Machine-learning estimates, not calculations

* WC-type ZrTe (10-10) on monoclinic Li3TaO4 (001): ML-predicted r2SCAN+rVV10 (remark: this method failed a lab check: work of separation) ideal work of separation 0.3 J/m^2
* C2/m NbTe2(20-1) on P63mc AlN(11-20): ML-predicted r2SCAN+rVV10 (remark: this method failed a lab check: work of separation) ideal work of separation 0.4 J/m^2
* fcc Ac (110) on cubic TaN (100): ML-predicted r2SCAN+rVV10 ideal work of separation 1.5 J/m^2
* rhombohedral SmSI (0001) on hexagonal PrBr3 (10-10): ML-predicted r2SCAN+rVV10 ideal work of separation 0.2 J/m^2
* orthorhombic Y3Ge5 (001) on orthorhombic Pd3Te2 (010): ML-predicted r2SCAN+rVV10 ideal work of separation 2.1 J/m^2
* V (110)/RuO2 (100): ML-predicted r2SCAN+rVV10 (remark: this method has passed no lab check, and failed one on pairs that react) ideal work of separation 5.9 J/m^2
* trigonal BaMg2As2 (10-11) on trigonal CaCd2Sb2 (10-11): ML-predicted r2SCAN+rVV10 ideal work of separation 1.1 J/m^2
* Pnma PtGe(001) on P21/c MoO2(10-1): ML-predicted r2SCAN+rVV10 ideal work of separation 0.9 J/m^2